## HfZr2V9HgMo3 (space group P4/mmm, #123), (102) surface plane
an ML model of the study of adsorption in HSE06 (starting from r2SCAN's structures) results
DFT-HSE06 adsorption energy of atomic sulfur: -3.72 eV

## RhB (rhodium monoboride) (space group Pm-3m, #221), (110) surface plane
ML-RPBE results
H adsorption energy (RPBE): -0.21 eV

## Y2RhGa3 (space group P63/mmc, #194), (10-10) surface plane
an ML model of the study of adsorption in HSE06 (starting from r2SCAN's structures) results
DFT-HSE06 adsorption energy of atomic hydrogen: -0.73 eV

## C17H16N2S3 (space group P-1, #2), (010) surface plane
ML-RPBE results
O adsorption energy (RPBE): 1.54 eV

## Hf2TaCdN2 (space group Imm2), (310) surface
ML-RPBE results
O adsorption energy (RPBE): -2.46 eV

## Rh2CoSn3 (space group Cmmm, #65), (001) surface plane
ML-RPBE results
ΔE_ads(OH) at the RPBE level: 0.21 eV

## Ti5VRh6 (space group Immm, #71), (123) surface plane
an ML model of the study of adsorption in HSE06+D4 (starting from r2SCAN+rVV10's structures) results
adsorption energy E_ads of CO calculated using HSE06 with the D4 dispersion correction: -2.28 eV

## Sc2Ta3Ti2Al6Au6 (space group Pmmm), (102) surface
ML-DFT (r2SCAN) results
adsorption energy of CO calculated with the r²SCAN functional: -2.61 eV